Estimates, from a fitted model

For each compound: ML-estimated static relative permittivity; ML-estimated θ_D [K]
HoBiSeIBr3 | 15.9, 132
PrBa3Nb3O12 | 47.2, 385
DyHfTaFe2S8 | 26.0, 298
Ba0.74Sr0.26GeO3 | 10.4, 359
KSn3NO9 | 10.8, 339
Na0.96Rh1.1Ti0.9O4 | 15.0, 459
Lu2FeSe4 | 12.5, 212
Sr3CoNb2O9 (P-3m1) | 32.5, 460
benitoite-type BaTi(GeO3)3 | 11.8, 434
EuV2FeO8 | 13.5, 401
YbTiAsO6 | 17.3, 480
CdBPO5 | 7.7, 486
CsBa2ZnP5O16 | 7.1, 338
La2MnTa4O14 | 38.0, 411
Na16CuTe8Au2N8O8 | 9.3, 214
CaZrSiO5 | 19.0, 565
Sr5Ta3.14Nb0.86O15 | 33.5, 399
Rb3AsO4 | 7.3, 229
SrMn2(BO4)2 | 9.3, 470
Bi0.8Y0.2MnO3 | 36.3, 391
LiNdNb2O7 | 34.0, 431
Sn3(GdO3)4 (I-43d) | 16.8, 445
Ca0.95Sr0.05MnO3 | 40.2, 629
Sr2YbNb0.9Ta0.1Ce0.018O6.04 | 29.1, 430